Properties predicted by machine learning for materials that may not exist:

compound & symmetry & theory & bulk modulus of elasticity [GPa] \\
\hline
Ho₂FeGa₂ & Immm & ML-DFT (r2SCAN) & 80 \\
Sc4NiAg3 & P4/mmm & ML-DFT (r2SCAN) & 94 \\
CrFeTe3Pd13Rh2 & C2 & ML-DFT (r2SCAN) & 138 \\
K₃Sc₄Te₈ & R-3m & ML-DFT (r2SCAN) & 29 \\